Estimates for ideal, clean interfaces

| Formula | Theory | Remark | Work per unit area to separate the interface into two free surfaces [J/m2] |
|---|---|---|---|
| Pnma MoGe2(101) on R-3 MgTiO3(01-12) | estimated r2SCAN+rVV10 | this method failed a lab check: work of separation | 1.2 |
| film of cubic silicon(100) on tetragonal SrTiN2(001) | estimated r2SCAN+rVV10 | - | 2.5 |